Estimates for ideal, clean interfaces

Crystal; Method; Work of separation [J/m²]
rock-salt NbN(100) on a SrMg(100) substrate; ML-estimated r2SCAN+rVV10; 1.58